Estimated by a model fitted to DFT

{"compound": "TiN", "space_group": "Fm-3m", "system": "vacancy-mediated vanadium diffusion on the N sublattice, rock-salt", "method": "ML-predicted DFT-r2SCAN", "migration barrier [eV]": 3.81}
{"compound": "hexagonal La₂O₃", "space_group": "P-3m1", "system": "defect pair of Be at the La position and a Mn interstitial defect (Be_La–Mnᵢ)", "method": "ML-estimated DFT-HSE06", "binding energy of the complex (EF at the CBM, positive = bound) [eV]": 0.72}
{"compound": "2H-WSe2", "space_group": "P63/mmc", "system": "Ca on W's site next to Re on W's site", "method": "ML-estimated DFT-HSE06", "remark": "shallow levels aren't counted", "(+/0) defect level above the top of the valence band [eV]": 0.02}
{"compound": "beta-Ga2O3", "space_group": "C2/m", "system": "Fe on Ga's site next to Fe on Ga's site", "method": "estimated DFT-HSE06", "binding energy of the complex (Fe_Ga (q = 0) + Fe_Ga (q = 0) → (Fe_Ga–Fe_Ga) (q = 0), positive = bound) [eV]": 0.1}
{"compound": "wurtzite ZnO", "system": "defect pair of In at the Zn position and Ta at the Zn position (In_Zn–Ta_Zn)", "method": "surrogate DFT-HSE06", "binding energy of the complex (In_Zn (q = +1) + Ta_Zn (q = +2) → (In_Zn–Ta_Zn) (q = +3), positive = bound) [eV]": -0.86}
{"compound": "α-SnO", "system": "defect pair of Li at the Sn position and a F interstitial defect (Li_Sn–Fᵢ)", "method": "surrogate DFT-HSE06", "binding energy of the complex (Li_Sn (q = -1) + Fᵢ (q = -1) → (Li_Sn–Fᵢ) (q = -2), positive = bound) [eV]": 0.19}
{"compound": "rhombohedral perovskite LaAlO₃", "system": "defect pair of Be at the La position and W at the La position (Be_La–W_La)", "method": "ML-DFT-HSE06", "remark": "shallow levels aren't counted", "(+/0) defect level above the top of the valence band [eV]": 3.21}
{"compound": "zincblende GaAs", "space_group": "F-43m", "system": "defect pair of Nb at the Ga position and S at the As position (Nb_Ga–S_As)", "method": "ML-estimated DFT-HSE06", "binding energy of the complex (Nb_Ga (q = 0) + S_As (q = +1) → (Nb_Ga–S_As) (q = +1), positive = bound) [eV]": 0.39}
{"compound": "baddeleyite-type HfO₂", "system": "defect pair of As at the Hf position and C at the O position (As_Hf–C_O)", "method": "surrogate DFT-HSE06", "binding energy of the complex (EF at midgap, positive = bound) [eV]": 2.74}
{"compound": "3C-SiC", "space_group": "F-43m", "system": "defect pair of W at the C position and a H interstitial defect (W_C–Hᵢ)", "method": "ML-DFT-HSE06", "binding energy of the complex (W_C (q = +2) + Hᵢ (q = +1) → (W_C–Hᵢ) (q = +3), positive = bound) [eV]": -0.43}
{"compound": "NiSi₂", "space_group": "Fm-3m", "system": "vacancy-mediated Cu diffusion on the Si sublattice, fluorite-type", "method": "ML-DFT-r2SCAN", "migration barrier [eV]": 1.66}
{"compound": "beta-Si3N4", "space_group": "P63/m", "system": "Zr on Si's site next to interstitial C", "method": "ML-DFT-HSE06", "binding energy of the complex (Zr_Si (q = 0) + Cᵢ (q = -1) → (Zr_Si–Cᵢ) (q = -1), positive = bound) [eV]": 1.16}
{"compound": "MgO", "space_group": "Fm-3m", "system": "As on O's site next to Nb on Mg's site", "method": "estimated DFT-HSE06", "binding energy of the complex (As_O (q = +2) + Nb_Mg (q = +3) → (As_O–Nb_Mg) (q = +5), positive = bound) [eV]": -1.42}
{"compound": "wurtzite AlN", "space_group": "P6₃mc", "system": "defect pair of Mg at the Al position and Nb at the Al position (Mg_Al–Nb_Al)", "method": "estimated DFT-HSE06", "binding energy of the complex (Mg_Al (q = -1) + Nb_Al (q = +1) → (Mg_Al–Nb_Al) (q = 0), positive = bound) [eV]": 0.66}
{"compound": "α-quartz SiO₂", "space_group": "P3₂21", "system": "defect pair of Ca at the Si position and a Cu interstitial defect (Ca_Si–Cuᵢ)", "method": "ML-estimated DFT-HSE06", "binding energy of the complex (Ca_Si (q = 0) + Cuᵢ (q = +1) → (Ca_Si–Cuᵢ) (q = +1), positive = bound) [eV]": 2.85}
{"compound": "Si-I", "system": "defect pair of substitutional Sb and a Cr interstitial defect (Sb_Si–Crᵢ)", "method": "ML-predicted DFT-HSE06", "binding energy of the complex (EF at midgap, positive = bound) [eV]": -0.36}
{"compound": "InP", "space_group": "F-43m", "system": "N hopping between interstitial positions, zinc-blende, q=-1", "method": "ML-estimated DFT-r2SCAN", "migration barrier [eV]": 1.52}
{"compound": "monoclinic ZrO₂", "system": "defect pair of La at the Zr position and a Zr monovacancy (La_Zr–V_Zr)", "method": "ML-predicted DFT-HSE06", "binding energy of the complex (EF at midgap, positive = bound) [eV]": -0.16}
{"compound": "bixbyite In2O3", "space_group": "Ia-3", "system": "Sb on In's site next to interstitial Ni", "method": "ML-DFT-HSE06", "remark": "shallow levels aren't counted", "(4+/3+) defect level above the top of the valence band [eV]": 1.43}
{"compound": "cubic BAs", "space_group": "F-43m", "system": "defect pair of I at the As position and Si at the As position (I_As–Si_As)", "method": "surrogate DFT-HSE06", "binding energy of the complex (neutral pair from neutral constituents, positive = bound) [eV]": 1.84}
{"compound": "α-Al₂O₃", "system": "defect pair of an Al monovacancy and a Li interstitial defect (V_Al–Liᵢ)", "method": "estimated DFT-HSE06", "remark": "shallow levels aren't counted", "(+/0) defect level above the top of the valence band [eV]": 0.94}
{"compound": "2H-MoS₂", "system": "defect pair of Be at the Mo position and Hf at the Mo position (Be_Mo–Hf_Mo)", "method": "estimated DFT-HSE06", "binding energy of the complex (Be_Mo (q = 0) + Hf_Mo (q = 0) → (Be_Mo–Hf_Mo) (q = 0), positive = bound) [eV]": 0.89}
{"compound": "B3 AlAs", "system": "defect pair of P at the Al position and a C interstitial defect (P_Al–Cᵢ)", "method": "ML-estimated DFT-HSE06", "binding energy of the complex (P_Al (q = 0) + Cᵢ (q = -1) → (P_Al–Cᵢ) (q = -1), positive = bound) [eV]": 1.78}
{"compound": "ZnS", "space_group": "F-43m", "system": "N hopping between interstitial positions, zinc-blende, q=-3", "method": "estimated DFT-HSE06", "migration barrier [eV]": 1.7}